Surrogate-model predictions

| Formula | Theory | Remark | Result |
|---|---|---|---|
| Fm-3m TbAs(100) on Pnma IrGe(011) | estimated r2SCAN+rVV10 | - | interface separation energy 1.63 J/m^2 |
| Pmmn Ag3Sn(021) on P4/mbm Hf3Si2(111) | estimated r2SCAN+rVV10 | - | interface separation energy 2.8 J/m^2 |
| P42/mnm IrO2(100) on Pm-3m YZn(110) | estimated r2SCAN+rVV10 | - | interface separation energy 4.67 J/m^2 |
| R-3c GaF3(10-14) on Fd-3m C(110) | estimated r2SCAN+rVV10 | - | interface separation energy 1.64 J/m^2 |
| Pnma NiSi(011)/I-42d AgAlS<sub>2</sub>(101) stack | estimated r2SCAN+rVV10 | this method failed a lab check: work of separation | interface separation energy 1.45 J/m^2 |
| Fm-3m Ag(111)/Pm-3n V<sub>3</sub>Si(111) stack | estimated r2SCAN+rVV10 | - | interface separation energy 2.55 J/m^2 |
| Cmcm ZrGe<sub>2</sub>(010)/Fd-3m Si(110) stack | estimated r2SCAN+rVV10 | this method failed a lab check: work of separation | interface separation energy 2.64 J/m^2 |
| P6<sub>3</sub>mc MoN(10-10)/Pm-3m ScPd<sub>3</sub>(100) stack | estimated r2SCAN+rVV10 | - | interface separation energy 3.59 J/m^2 |
| Pmn2<sub>1</sub> Ag<sub>3</sub>PS<sub>4</sub>(100)/P4<sub>2</sub>/mnm MgSb<sub>2</sub>O<sub>6</sub>(001) stack | estimated r2SCAN+rVV10 | - | interface separation energy 0.76 J/m^2 |
| Hf(0001)/Ga-terminated 211 MAX-type Ti<sub>2</sub>GaC(0001) stack | estimated r2SCAN+rVV10 | this method has passed no lab check, and failed one on pairs that react | work of interfacial separation per unit area 3.85 J/m^2 |
| Cmc2<sub>1</sub> K<sub>2</sub>S<sub>3</sub>(010)/Fm-3m KBr(100) stack | estimated r2SCAN+rVV10 | - | interface separation energy 0.3 J/m^2 |
| Pm-3m Sc3InN(100) on I4/mmm Pt2Si(100) | estimated r2SCAN+rVV10 | - | interface separation energy 3.34 J/m^2 |
| Fm-3m Ag(100)/R-3m Sb<sub>2</sub>Te<sub>3</sub>(0001) stack | estimated r2SCAN+rVV10 | this method failed a lab check: work of separation | interface separation energy 0.9 J/m^2 |
| Fm-3m VH<sub>2</sub>(111)/Fm-3m Rb<sub>2</sub>O(111) stack | estimated r2SCAN+rVV10 | this method failed a lab check: work of separation | interface separation energy 0.36 J/m^2 |
| Pm-3m Cu<sub>3</sub>Au(111)/P6<sub>3</sub>/mmc Ti(0001) stack | estimated r2SCAN+rVV10 | - | interface separation energy 4.01 J/m^2 |
| I4/mmm Cs<sub>2</sub>HgO<sub>2</sub>(001)/I4/mmm Sr<sub>4</sub>As<sub>2</sub>O(001) stack | estimated r2SCAN+rVV10 | - | interface separation energy 0.47 J/m^2 |
| Pnma GdAlO3(110) on Fm-3m ThO2(111) | estimated r2SCAN+rVV10 | - | interface separation energy 1.02 J/m^2 |
| Fm-3m ScAs(100) on Fm-3m LiCl(100) | estimated r2SCAN+rVV10 | this method failed a lab check: work of separation | interface separation energy 0.29 J/m^2 |
| Cmcm ScGe(001)/Pm-3m TmMg(100) stack | estimated r2SCAN+rVV10 | - | interface separation energy 2.35 J/m^2 |
| I4/mcm Ta<sub>2</sub>B(001)/Cmcm Sr<sub>2</sub>Ta<sub>2</sub>O<sub>7</sub>(010) stack | estimated r2SCAN+rVV10 | this method failed a lab check: work of separation | interface separation energy 1.42 J/m^2 |
| Cmcm Ta<sub>3</sub>N<sub>5</sub>(001)/Fm-3m K<sub>2</sub>S(110) stack | estimated r2SCAN+rVV10 | - | interface separation energy 1.28 J/m^2 |
| P6222 TaGe2(0001) on R-3m CaCN2(11-20) | estimated r2SCAN+rVV10 | this method failed a lab check: work of separation | interface separation energy 1.32 J/m^2 |
| Pm-3m CoAl(110)/R32 Ni<sub>3</sub>Se<sub>2</sub>(01-12) stack | estimated r2SCAN+rVV10 | - | interface separation energy 2.17 J/m^2 |
| P4/mmm FePt(101)/Fd-3m SrPd<sub>2</sub>(100) stack | estimated r2SCAN+rVV10 | - | interface separation energy 2.43 J/m^2 |